Surrogate-model predictions

Manganese at the aluminum position adjacent to magnesium at the aluminum position in wurtzite AlN [P63mc, No. 186] was studied in ML-predicted HSE06 (remark: shallow levels aren't counted), where its charge-state transition level (+/0) referenced to the VBM equals 1.14 eV.

An interstitial carbon atom adjacent to silicon at the hafnium position in baddeleyite-type HfO2 was studied in ML-estimated HSE06 (remark: shallow levels aren't counted), where its charge-state transition level (0/2−) referenced to the VBM equals 3.72 eV.

Within estimated HSE06, a magnesium-site vacancy adjacent to chlorine at the oxygen position in rock-salt MgO (remark: shallow levels aren't counted) is found to have a charge-state transition level (2+/+) referenced to the VBM of 0.12 eV.

Within surrogate HSE06, Fe on Zr's site next to Ge on Zr's site in monoclinic ZrO2 [P21/c] (remark: shallow levels aren't counted) is found to have an acceptor ionization energy (0/−) of 1.33 eV.